Estimates, from a fitted model

# ML-estimated refractive index; ML-estimated Debye temperature [kelvins]
H8CoN2Cl4 is 1.7 300
Ni2 O12 Rb2 S3 is 1.6 385
La1.74Ti0.26O2.28N0.66 is 2.3 386
C1 N1 S1 is 1.9 208
Pb0.552Cd0.273Sr0.1575Mg0.0175F2 is 1.7 243
Ba1 Cr1 H6 Na1 is 1.9 316
K2CaSiO4 is 1.6 421
Cl1 F1 K6 O8 Se2 is 1.5 255
Bi1 F3 H2 O2 Pb1 is 1.9 225
NaGaSe2 is 2.4 207
Ca3 F4 O5 Ti2 is 2.0 501
PbIn6Se10 is 3.0 178
Au1 Br4 Cs1 (P2_1/c) is 2.1 98.6
H8 Mg2 N2 O12 S3 (P2_13) is 1.6 474
Cr1 Rb2 S4 is 2.2 175
Rb2CuTe2H12O14 is 1.6 309
Bi1 Sc1 Te3 is 4.8 181
Al1 F1 O1 is 1.6 828
Ca1 H24 O18 Sb2 (P3) is 1.6 390
Br4 H8 N2 Ni1 is 1.8 223
Ca3 In2 O12 Ti3 is 2.1 563
Br6 Ge1 Rb4 is 1.7 132
Ho2CdO4 is 2.0 340
Mo1 O5 Tl2 (C2/m) is 2.1 178